Estimated by a model fitted to DFT

| crystal | functional | remark | result |
|---|---|---|---|
| rhombohedral yttrium oxyfluoride (0001) with a hexagonal molybdenum disulfide (0001) overlayer | ML-estimated r2SCAN+rVV10 | - | separation work 0.31 J m⁻² |
| tetragonal Ti5Si4(001) with a tetragonal tantalum tetratelluride (100) overlayer | ML-estimated r2SCAN+rVV10 | - | separation work 1.9 J m⁻² |
| hexagonal tantalum disilicide (10-10) with an orthorhombic AuSn4(010) overlayer | ML-estimated r2SCAN+rVV10 | - | separation work 2.1 J m⁻² |
| cubic MgAu(111) with a cubic iridium(100) overlayer | ML-estimated r2SCAN+rVV10 | - | separation work 3.78 J m⁻² |
| Pm-3n Nb3Te(111) on P63/mmc NbSe2(0001) | ML-estimated r2SCAN+rVV10 | - | separation work 2.1 J m⁻² |
| monoclinic Ga4GeO8(001) with an orthorhombic silicon diselenide (010) overlayer | ML-estimated r2SCAN+rVV10 | - | separation work 0.31 J m⁻² |
| tantalum pentoxide (110) (B-type pentoxide structure)/gold(001) interface | ML-estimated r2SCAN+rVV10 | this method failed a lab check: a work of adhesion's change between two substrates | ideal work of separation (W_sep) 0.78 J m⁻² |
| hexagonal boron nitride (0001) with an orthorhombic cadmium diphosphide (100) overlayer | ML-estimated r2SCAN+rVV10 | - | separation work 0.29 J m⁻² |
| P-6m2 MoC(10-10) on P-4m2 AlInAs2(112) [zincblende (110)] | ML-estimated r2SCAN+rVV10 | this method failed a lab check: work of separation | separation work 1.77 J m⁻² |
| B2 LiTl(110) with a tetragonal Mo3B2(201) overlayer | ML-estimated r2SCAN+rVV10 | - | separation work 2.29 J m⁻² |
| I-42d AgAlTe2(101) on P3221 CaIr2P2(10-10) | ML-estimated r2SCAN+rVV10 | - | separation work 1.14 J m⁻² |
| orthorhombic strontium bismuth tantalate (100) with an orthorhombic silicon disulfide (110) overlayer | ML-estimated r2SCAN+rVV10 | - | separation work 0.24 J m⁻² |
| cubic TiW(110) [bcc (110)] with a cubic LuMg(111) overlayer | ML-estimated r2SCAN+rVV10 | - | separation work 2.62 J m⁻² |
| Fm-3m Ir2P(110) on F-43m AlAs(100) | ML-estimated r2SCAN+rVV10 | this method failed a lab check: work of separation | separation work 2.77 J m⁻² |
| full-Heusler Co2MnAl(111) with a cubic zirconium dodecaboride (111) overlayer | ML-estimated r2SCAN+rVV10 | - | separation work 5.19 J m⁻² |
| Pmmm KAuO2(010) on Fm-3m NaCl(110) | ML-estimated r2SCAN+rVV10 | - | separation work 0.24 J m⁻² |